Surrogate-model predictions

ML-r²SCAN+rVV10 predicts that a film of cubic Pd3Sn(100) on rutile RuO2(110) has an ideal work of separation of 1.9 J/m^2.